Estimates, from a fitted model

Columns: ML-estimated band gap [electronvolts]; ML-estimated melting point [K]
AlTa3S6 (aluminum tantalum sulfide): 0.74 1800
NaNb2.92Sb0.08Pb2O12: 3.02 1400
CsDyCd0.7Mg0.3Se3: 2.50 1500
K2SrAgSe4 (potassium strontium silver selenide): 1.57 980
SrZnBi2O5 (strontium zinc bismuth oxide): 2.69 1300
In7O5F11: 4.71 1500
KSmPd2Se6 (potassium samarium palladium selenide): 0.95 1100
Cs1.2Rb1.8Bi2I6Cl3: 2.06 780
LiTiAu3Se4 (lithium titanium gold selenide): 1.14 1000
CaCu(OH)4·H2O: 3.40 830
ErSBr [Pnma]: 3.77 1500
Zn0.94Cu0.06S (zinc copper sulfide): 3.05 1700
Cs2InAgI6: 1.68 730
Y20Mo12Br4O63: 2.96 1800
RbTi2YO6 (rubidium titanium yttrium oxide): 3.34 1900
Zn5.94Sr0.06S5Cl2: 2.80 1200